Surrogate-model predictions

1. TaMoN(001) deposited on IrO₂(100): estimated r2SCAN+rVV10 work of separation W_sep 3.14 J/m^2
2. film of Al(111) on ZnWO₄(010): estimated r2SCAN+rVV10 (remark: this method failed a lab check: a work of adhesion's change between two substrates) work of separation W_sep 0.91 J/m^2
3. Ti₉Se₂(010) deposited on NbGe₂(101̄0): estimated r2SCAN+rVV10 work of separation W_sep 2.62 J/m^2
4. Sr(0001) deposited on CaMg₂Sb₂(0001): estimated r2SCAN+rVV10 (remark: this method failed a lab check: work of separation) work of separation W_sep 0.87 J/m^2
5. LaRh(001) deposited on YGe₃(010): estimated r2SCAN+rVV10 work of separation W_sep 2.87 J/m^2
6. film of Cd(0001) on LaOCl(001): estimated r2SCAN+rVV10 (remark: this method failed a lab check: a work of adhesion's change between two substrates) work of separation W_sep 0.34 J/m^2
7. MgPd(110) deposited on trigonal GeO₂(101̄0): estimated r2SCAN+rVV10 (remark: this method failed a lab check: work of separation) work of separation W_sep 2.96 J/m^2
8. R-3c Ni3C(01-12) on Im-3m Li(110): estimated r2SCAN+rVV10 work of separation W_sep 2.63 J/m^2
9. Co₂FeAl(110) deposited on Cu₃TaTe₄(100): estimated r2SCAN+rVV10 (remark: this method failed a lab check: work of separation) work of separation W_sep 1.16 J/m^2
10. FeNi(101) deposited on Pd₂Si(0001): estimated r2SCAN+rVV10 work of separation W_sep 3.49 J/m^2
11. W₂B(101) deposited on hexagonal CdSe(101̄0): estimated r2SCAN+rVV10 (remark: this method failed a lab check: work of separation) work of separation W_sep 1.79 J/m^2
12. CoSi(110) deposited on Si₂CN₄(100): estimated r2SCAN+rVV10 (remark: this method failed a lab check: work of separation) work of separation W_sep 1.3 J/m^2
13. I41/amd Sn(100) on P6/mmm NdGa2(0001): estimated r2SCAN+rVV10 work of separation W_sep 2.06 J/m^2
14. Hf(0001) deposited on ZrRu(111): estimated r2SCAN+rVV10 work of separation W_sep 4.74 J/m^2
15. film of Ni(001) on Bi₂O₃(010): estimated r2SCAN+rVV10 (remark: this method failed a lab check: a work of adhesion's change between two substrates) work of separation W_sep 1.34 J/m^2
16. tetragonal MoO₂(101) deposited on RuO₂(100): estimated r2SCAN+rVV10 work of separation W_sep 1.82 J/m^2
17. P6/mmm LaGa2(0001) on Pm-3m AuZn(100): estimated r2SCAN+rVV10 work of separation W_sep 2.64 J/m^2
18. RuB₂(001) deposited on Na(100): estimated r2SCAN+rVV10 work of separation W_sep 1.71 J/m^2
19. Ge(100) deposited on RuTe₂(100): estimated r2SCAN+rVV10 work of separation W_sep 1.4 J/m^2
20. TaS₂(0001) deposited on ScPt₃(100): estimated r2SCAN+rVV10 work of separation W_sep 2.31 J/m^2
21. KF(100) deposited on Rb₂HgO₂(001): estimated r2SCAN+rVV10 work of separation W_sep 0.18 J/m^2
22. I41/a BaAu2O4(100) on I41/a SrAu2O4(100): estimated r2SCAN+rVV10 work of separation W_sep 2.91 J/m^2
23. W₂C(101) deposited on TiTe₂(0001): estimated r2SCAN+rVV10 work of separation W_sep 1.7 J/m^2
24. CrB₄(001) deposited on Na(110): estimated r2SCAN+rVV10 work of separation W_sep 1.63 J/m^2
25. ZrH₂(112) deposited on V₃B₂(110): estimated r2SCAN+rVV10 work of separation W_sep 3.28 J/m^2
26. Pa(110) deposited on Zr₂Se(010): estimated r2SCAN+rVV10 work of separation W_sep 2.82 J/m^2
27. Bi₂GeTe₄(0001) deposited on Ar(111): estimated r2SCAN+rVV10 work of separation W_sep 0.16 J/m^2
28. PdTe(0001) deposited on YSi(001): estimated r2SCAN+rVV10 work of separation W_sep 2.85 J/m^2
29. Pt₂Si(100) deposited on ZnGa₂Te₄(100): estimated r2SCAN+rVV10 (remark: this method failed a lab check: work of separation) work of separation W_sep 1.16 J/m^2
30. RuSi(100) deposited on LaCuO₂(112̄0): estimated r2SCAN+rVV10 work of separation W_sep 1.3 J/m^2
31. Ti₂AlC(0001) deposited on Pt₂Si(112): estimated r2SCAN+rVV10 work of separation W_sep 4.59 J/m^2
32. Pd₂B(101) deposited on Cu₃Al(100): estimated r2SCAN+rVV10 work of separation W_sep 2.87 J/m^2